Estimates from a network trained on simulations for possibly hypothetical materials

1. glassy (SiO₂)₀.₅₇(SrO)₀.₃₉₄(La₂O₃)₀.₀₃₆: ML-r²SCAN (remark: a learned potential made the glass) formation energy per atom -3.17 eV per atom
2. La₂AlO₃N(100) slab (No. 107): ML-r²SCAN specific surface energy 1.37 J/m²
3. orthorhombic Nb₃B₄(001) on SiC(110) [F4̄3m]: ML-r2SCAN+rVV10 (remark: this method failed a lab check) work per unit area to separate the interface into two free surfaces 4.08 J/m²
4. Na₆Ta₂BeO₈ (No. 36): ML-r²SCAN electron effective mass 1.31 m_0
5. TiSi₂–β-Ga₂O₃(100) interface: ML-r2SCAN with HSE06 band edges (remark: this method failed a lab check) electron barrier height 0.19 eV
6. Mo₃Ga deposited on amorphous SiO₂: ML-r²SCAN (remark: a learned potential made the glass) work per unit area to separate the interface without relaxation 0.64 J/m²
7. MnPd₂F₆ (No. 61): ML-r²SCAN E_form -1.92 eV per atom
8. MnCoAs7Rh3 (P21), (10-1) surface: ML-r²SCAN vacuum work function 4.95 eV
9. In₀.₆₈₇₅Al₀.₃₁₂₅P₀.₈₁₂₅Sb₀.₁₈₇₅–GaPSb (81.25% Sb) heterointerface, (110) orientation, at the in-plane lattice constant of InP: ML-HSE06 + SOC (remark: this method failed a lab check) valence band offset Ev(In₀.₆₈₇₅Al₀.₃₁₂₅P₀.₈₁₂₅Sb₀.₁₈₇₅) − Ev(GaP₀.₁₈₇₅Sb₀.₈₁₂₅) -0.81 eV
10. Sr10Ga3Te5N2 (P4/mmm): ML-r²SCAN modulus of elasticity in shear 26.6 GPa
11. Li₃Ca₈Si₂Ru₃N₁₆ (No. 5): ML-r²SCAN electron effective mass 5.7 m_0
12. ZnMgS (6.25% Zn)–GaAs heterointerface, (001) orientation, at the in-plane lattice constant of GaAs: ML-HSE06 + SOC (remark: this method failed a lab check) conduction band offset Ec(GaAs) − Ec(Zn₀.₀₆₂₅Mg₀.₉₃₇₅S) -0.49 eV
13. AlN(101̄0)–Ni(001) interface: ML-r2SCAN+rVV10 with HSE06 band edges electron barrier height 3.22 eV
14. La2IrGe3 (Pnma): ML-r²SCAN E_form -0.91 eV per atom
15. Ba₃YTi₁₅Cu₄O₁₁ (No. 123): ML-r²SCAN estimated electronic band gap 0.00 eV
16. SrCa₂Cd₃Ni₃F₁₈ (No. 28): ML-HSE06 estimated electronic band gap 5.41 eV
17. Ca₂Th₉Zr₃N₁₄(112̄0) slab (No. 160): ML-RPBE RPBE adsorption energy of OH -2.21 eV
18. La₃Ga₃Sb₁₀O₂₄(101̄4) slab (No. 166): ML-RPBE RPBE adsorption energy of CO -0.29 eV
19. Ca₂BiI (No. 15): ML-r²SCAN E_form -1.34 eV per atom
20. Y₂BaSnSe₆ (No. 12): ML-r2SCAN+rVV10 estimated electronic band gap 0.85 eV
21. NiAl(110) contact to 1L Sb₂Te₃: ML-r2SCAN+rVV10 energy per unit area to separate the interface into unrelaxed slabs 1.02 J/m²
22. orthorhombic SrSi₆N₈(100) with a trigonal Sb₂Te(0001) overlayer: ML-r2SCAN+rVV10 with HSE06 band edges (remark: this method failed a lab check) electron barrier height 1.76 eV
23. monoclinic HfZrO₄(001) [ferroelectric hafnia (100)] with a cubic Cu₃Au(111) overlayer: ML-r2SCAN+rVV10 with HSE06 band edges (remark: this method failed a lab check) electron barrier height 1.56 eV
24. Ti₁₅TePd₃W₃ (No. 14): ML-r²SCAN electron-phonon resistivity at 300 K 179 μΩ cm
25. LaMg₄Zn₂ (No. 65): ML-r²SCAN compression modulus 48.5 GPa
26. Tl(101̄0) contact to 1L ZrNCl: ML-r2SCAN+rVV10 energy per unit area to separate the interface into unrelaxed slabs 0.32 J/m²
27. Ag₂MgPdO₄ (No. 82): ML-HSE06 ε(0) 12.4
28. glassy As₅₄Te₃₃Se₁₃: ML-r2SCAN with HSE06's shift (remark: a learned potential made the glass; this method failed a lab check) estimated Eg (Tauc) 0.81 eV
29. Ga₂₇As₂₆N (No. 1), vacant Ga site (Va_Ga), defect formation energy minimized over growth conditions: ML-r2SCAN with HSE06 band edges (remark: further charges may be stable) formation energy for EF in the middle of the band gap 2.97 eV
30. PbSn2GeTe4 (Pm), (010) surface: ML-r2SCAN+rVV10 specific surface energy 0.36 J/m²
31. Sc2Os5B4 (Pbam): ML-r²SCAN estimated electronic band gap 0.00 eV
32. MgGa₂–AlN(0001) interface: ML-r²SCAN interfacial energy per unit area (γ_int) 1.54 J/m²